Estimates for ideal, clean interfaces

Task: estimate the ML-predicted r2SCAN+rVV10 result for ε-GaSe(0001)/tetragonal Rb₂CaH₄(001).
Answer: work of separation 0.2 J/m²

Q: What does ML-predicted r2SCAN+rVV10 give for bcc W(110)/hexagonal PbI₂(0001) (remark: this method failed a lab check: work of separation)?
A: The work of separation is 0.54 J/m².

Task: estimate the ML-predicted r2SCAN+rVV10 result for cubic TaC(100)/hexagonal ZrB₂(0001).
Answer: work of separation 3.79 J/m²

Task: estimate the ML-predicted r2SCAN+rVV10 result for orthorhombic Ti₆Ge₅(110)/cubic MgAu(110).
Answer: work of separation 2.22 J/m²

Task: estimate the ML-predicted r2SCAN+rVV10 result for antiperovskite Ti₃AlN(100)/tetragonal PrOI(001) (remark: this method failed a lab check: work of separation).
Answer: work of separation 0.61 J/m²

Q: What does ML-predicted r2SCAN+rVV10 give for delafossite PtCoO₂(0001)/trigonal Ta₂C(101̄0)?
A: The work of separation is 7.84 J/m².

Q: What does ML-predicted r2SCAN+rVV10 give for tetragonal MgH₂(110)/tetragonal K₂PtCl₄(100)?
A: The work of separation is 0.13 J/m².

Q: What does ML-predicted r2SCAN+rVV10 give for rhombohedral InSe(0001)/trigonal Pr₂O₂S(0001)?
A: The work of separation is 0.5 J/m².

Task: estimate the ML-predicted r2SCAN+rVV10 result for I4/mmm ZrH2(101) on Fm-3m Ca(111).
Answer: work of separation 1.35 J/m²

Q: What does ML-predicted r2SCAN+rVV10 give for I41/amd Sn(100) on Pnnm Bi2O2S(110) (remark: this method failed a lab check: work of separation)?
A: The work of separation is 0.48 J/m².

Q: What does ML-predicted r2SCAN+rVV10 give for hexagonal Re(101̄0)/cubic AgBr(100) (remark: this method failed a lab check: work of separation)?
A: The work of separation is 1.61 J/m².

Task: estimate the ML-predicted r2SCAN+rVV10 result for Hf(0001) on Al-ended Ti3AlC2(0001) (312 MAX structure) (remark: this method has passed no lab check, and failed one on pairs that react).
Answer: work of separation 3.63 J/m²

Q: What does ML-predicted r2SCAN+rVV10 give for α-Pa(110)/orthorhombic NiGe(101)?
A: The work of separation is 3.61 J/m².

Q: What does ML-predicted r2SCAN+rVV10 give for C2/m Ni3Sn4(001) on R-3m Cs2O(0001) (remark: this method failed a lab check: work of separation)?
A: The work of separation is 0.49 J/m².

Task: estimate the ML-predicted r2SCAN+rVV10 result for Pm-3m FeNi3(110) on F-43m CdSe(110) (remark: this method failed a lab check: work of separation).
Answer: work of separation 1.84 J/m²

Q: What does ML-predicted r2SCAN+rVV10 give for cubic V₃Sn(111)/trigonal Pd₃P₂S₈(0001) (remark: this method failed a lab check: work of separation)?
A: The work of separation is 3.11 J/m².